Estimated by a model fitted to DFT

[ML-hybrid DFT (HSE06)] β-gallium oxide [C2/m], lithium–chlorine defect pair (Li_i–Cl_i): binding energy for Fermi level at the host's own trapped hole's level (> 0 is attractive) = -0.08 eV
[surrogate hybrid DFT (HSE06)] silicon, silicon–magnesium defect pair (Si_i–Mg_Si): binding energy for Mg_Si^{-2} + Si_i^{+2} -> (Mg_Si–Si_i)^{0} (> 0 is attractive) = 3.37 eV
[surrogate hybrid DFT (HSE06)] gallium antimonide, sodium–sodium defect pair (Na_i–Na_i): binding energy for n-type limit, EF = Ec (> 0 is attractive) = 0 eV
[surrogate hybrid DFT (HSE06)] Cu2O [Pn-3m], Ag on Cu's site next to Ca on Cu's site: binding energy for neutral defects (> 0 is attractive) = 0.17 eV
[ML-estimated hybrid DFT (HSE06)] HZO [Pc], hydrogen–cadmium defect pair (H_i–Cd_Hf), modeled as an ordered alloy: binding energy for Cd_Hf^{+1} + H_i^{+1} -> (Cd_Hf–H_i)^{+2} (> 0 is attractive) = 0.31 eV
[surrogate hybrid DFT (HSE06)] monoclinic HfO2 [P21/c], S on O's site next to interstitial Be: binding energy for S_O^{+4} + Be_i^{+2} -> (S_O–Be_i)^{+6} (> 0 is attractive) = -1.35 eV
[ML-hybrid DFT (HSE06)] β-Si3N4 [P63/m], Sr on Si's site next to interstitial Na: binding energy for Sr_Si^{-1} + Na_i^{+1} -> (Sr_Si–Na_i)^{0} (> 0 is attractive) = 1.28 eV
[ML-predicted hybrid DFT (HSE06)] cubic boron arsenide, arsenic–magnesium defect pair (As_i–Mg_B): binding energy for Mg_B^{-1} + As_i^{+1} -> (Mg_B–As_i)^{0} (> 0 is attractive) = 1.01 eV
[surrogate hybrid DFT (HSE06)] 4H-silicon carbide, nitrogen–bismuth defect pair (N_Si–Bi_Si): binding energy for Bi_Si^{+1} + N_Si^{+1} -> (Bi_Si–N_Si)^{+2} (> 0 is attractive) = -0.05 eV
[estimated hybrid DFT (HSE06)] zinc oxide, indium–chlorine defect pair (In_Zn–Cl_O): binding energy for Cl_O^{+1} + In_Zn^{+1} -> (Cl_O–In_Zn)^{+2} (> 0 is attractive) = -0.79 eV
[ML-predicted hybrid DFT (HSE06)] wurtzite GaN [P63mc], Re on Ga's site next to interstitial H: binding energy for Re_Ga^{+2} + H_i^{+1} -> (Re_Ga–H_i)^{+3} (> 0 is attractive) = -0.77 eV
[ML-estimated hybrid DFT (HSE06)] gallium arsenide, chlorine–cadmium defect pair (Cl_i–Cd_Ga): binding energy for Cd_Ga^{-1} + Cl_i^{-1} -> (Cd_Ga–Cl_i)^{-2} (> 0 is attractive) = -0.1 eV
[ML-hybrid DFT (HSE06)] zircon-type ZrSiO4, tungsten–indium defect pair (W_Si–In_Zr): binding energy for In_Zr^{-1} + W_Si^{0} -> (In_Zr–W_Si)^{-1} (> 0 is attractive) = 0.16 eV
[estimated hybrid DFT (HSE06)] alpha-quartz silica, complex of a vanadium interstitial defect and phosphorus at the oxygen position: binding energy for neutral defects (> 0 is attractive) = 3.63 eV
[ML-estimated hybrid DFT (HSE06)] aluminum arsenide, indium–boron defect pair (In_Al–B_Al): binding energy for B_Al^{0} + In_Al^{0} -> (B_Al–In_Al)^{0} (> 0 is attractive) = 0.11 eV
[ML-predicted hybrid DFT (HSE06)] α-alumina, sulfur–fluorine defect pair (S_O–F_O): binding energy for F_O^{-1} + S_O^{0} -> (F_O–S_O)^{-1} (> 0 is attractive) = 0.78 eV